Values estimated by a neural network for possibly hypothetical materials (not simulated directly).

Within ML-DFT-r2SCAN, NbPd4Si5 (P4/mmm) is found to have a bare plasma frequency ωpl of 4.60 eV.
Within ML-DFT-r2SCAN, orthorhombic MnPt5Ir6 (No. 65) is found to have a bare plasma frequency ωpl of 4.70 eV.